hexagonal Zr2GeC (space group P6_3/mmc, hexagonal)
functional: ML-r2SCAN meta-GGA
modulus of rigidity: 94 GPa

tetragonal Na2Cu2US4 (space group I4_1/a, tetragonal)
functional: ML-r²SCAN+rVV10
modulus of rigidity: 25 GPa

orthorhombic MgNbCoFeSi2 (space group Pmn2_1, orthorhombic)
functional: ML-r2SCAN meta-GGA
modulus of rigidity: 85 GPa

trigonal Li3Mn10Fe9Ge6C3 (space group P3m1, trigonal)
functional: ML-GGA-PBEsol
modulus of rigidity: 89 GPa

trigonal LaNb2InNi2P6 (space group P3m1, trigonal)
functional: ML-r2SCAN meta-GGA
modulus of rigidity: 59 GPa

triclinic Na8P8O24·6H2O (space group P-1, triclinic)
functional: ML-r2SCAN meta-GGA
modulus of rigidity: 18 GPa

trigonal Nb3V2Ir5C10 (space group P-3m1, trigonal)
functional: ML-r2SCAN meta-GGA
modulus of rigidity: 196 GPa

orthorhombic ZrTaNb2P4 (space group Imm2, orthorhombic)
functional: ML-r2SCAN meta-GGA
modulus of rigidity: 105 GPa

trigonal Nb3S2I6 (space group P3m1, trigonal)
functional: ML-r²SCAN+D4
modulus of rigidity: 16 GPa

tetragonal ordered HgTe0.25Se0.75 (space group I-42m, tetragonal)
functional: ML-r²SCAN+rVV10
modulus of rigidity: 13 GPa

tetragonal LaPdHg2 (space group I4/mmm, tetragonal)
functional: ML-r2SCAN meta-GGA
modulus of rigidity: 19 GPa

trigonal Li2CoN (space group P-3m1, trigonal)
functional: ML-r2SCAN meta-GGA
modulus of rigidity: 45 GPa